Task: estimate the ML model of a learned potential result for Te₇₅Ge₁₇Si₈ glass.
Answer: mass density ρm 5.10 g/cm3

Task: estimate the ML model of a learned potential result for As₆₀Sb₁₇S₁₆Si₇ glass.
Answer: mass density ρm 4.47 g/cm3

Task: estimate the ML model of a learned potential result for amorphous Si12Te66Se22.
Answer: mass density ρm 4.93 g/cm3

Task: estimate the ML model of a learned potential result for amorphous Si91Ti6Mg3 oxynitride with 6% N.
Answer: mass density ρm 2.28 g/cm3

Q: What does an ML model of a learned potential give for Se₄₃Sb₂₆Ge₂₃Ga₈ glass?
A: The mass density ρm is 5.11 g/cm3.

Task: estimate the ML model of a learned potential result for Al₂O₃-SiO₂-TiO₂ glass (27.5 mol% SiO₂ and 27.5 mol% TiO₂, balance Al₂O₃).
Answer: mass density ρm 2.98 g/cm3

Task: estimate the ML model of a learned potential result for Se₄₇As₄₀S₈Si₅ glass.
Answer: mass density ρm 3.91 g/cm3

Q: What does an ML model of a learned potential give for SrO-doped SiO₂ glass (3 mol% SrO)?
A: The mass density ρm is 2.25 g/cm3.

Task: estimate the ML model of a learned potential result for La₂O₃-doped SiO₂ glass (3.6 mol% La₂O₃).
Answer: mass density ρm 2.45 g/cm3

Task: estimate the ML model of a learned potential result for S₄₂Se₃₈Ga₁₄Si₆ glass.
Answer: mass density ρm 3.20 g/cm3

Task: estimate the ML model of a learned potential result for As₅₁Se₃₃Ge₁₂Sb₄ glass.
Answer: mass density ρm 4.49 g/cm3

Task: estimate the ML model of a learned potential result for amorphous As12Ge7Sb81.
Answer: mass density ρm 5.70 g/cm3

Q: What does an ML model of a learned potential give for Sr₀.₆₃Si₀.₃₇O₀.₇₉N₀.₃₉ glass?
A: The mass density ρm is 3.99 g/cm3.

Q: What does an ML model of a learned potential give for amorphous As59Sr37Al4 oxynitride with 23% N?
A: The mass density ρm is 4.22 g/cm3.

Task: estimate the ML model of a learned potential result for Si₀.₆₉Mg₀.₃₁O₁.₄₇N₀.₁₅ glass.
Answer: mass density ρm 2.51 g/cm3

Task: estimate the ML model of a learned potential result for Te₅₃S₁₈Ga₁₁Sb₁₀As₈ glass.
Answer: mass density ρm 5.19 g/cm3

Task: estimate the ML model of a learned potential result for Te₅₃Sb₂₆Ge₈Si₈Se₅ glass.
Answer: mass density ρm 5.38 g/cm3

Q: What does an ML model of a learned potential give for Se₆₉Ge₁₉Sb₁₂ glass?
A: The mass density ρm is 4.34 g/cm3.

Q: What does an ML model of a learned potential give for Se₅₆Ge₃₅As₉ glass?
A: The mass density ρm is 4.36 g/cm3.

Task: estimate the ML model of a learned potential result for amorphous As29Te26Se45.
Answer: mass density ρm 4.70 g/cm3

Task: estimate the ML model of a learned potential result for Se₄₂As₃₉Ge₁₉ glass.
Answer: mass density ρm 4.33 g/cm3

Task: estimate the ML model of a learned potential result for Te₇₃Sb₁₆Se₁₁ glass.
Answer: mass density ρm 5.85 g/cm3

Task: estimate the ML model of a learned potential result for Al₂O₃/TiO₂-doped SiO₂ glass (14.3 mol% Al₂O₃ and 2.3 mol% TiO₂).
Answer: mass density ρm 2.28 g/cm3

Task: estimate the ML model of a learned potential result for amorphous Si56Sr29Al12Ti3 oxide.
Answer: mass density ρm 3.04 g/cm3

Q: What does an ML model of a learned potential give for Al₂O₃-SiO₂-La₂O₃ glass (36.1 mol% SiO₂ and 15.6 mol% La₂O₃, balance Al₂O₃)?
A: The mass density ρm is 3.55 g/cm3.

Task: estimate the ML model of a learned potential result for amorphous Sr56Si37Sc7 oxynitride with 8% N.
Answer: mass density ρm 3.84 g/cm3

Task: estimate the ML model of a learned potential result for Al₀.₇₈Sc₀.₂₂O₁.₁₃N₀.₂₅ glass.
Answer: mass density ρm 3.18 g/cm3

Task: estimate the ML model of a learned potential result for amorphous As16Ge10Se74.
Answer: mass density ρm 4.09 g/cm3

Q: What does an ML model of a learned potential give for amorphous Ge19As29S52?
A: The mass density ρm is 3.08 g/cm3.

Task: estimate the ML model of a learned potential result for Te₇₃Ga₁₆Si₁₁ glass.
Answer: mass density ρm 5.02 g/cm3

Q: What does an ML model of a learned potential give for Ge₂₇Se₂₆Si₂₄Te₂₃ glass?
A: The mass density ρm is 4.22 g/cm3.

Q: What does an ML model of a learned potential give for Ta₂O₅/TiO₂-doped SiO₂ glass (4.2 mol% Ta₂O₅ and 3.1 mol% TiO₂)?
A: The mass density ρm is 2.58 g/cm3.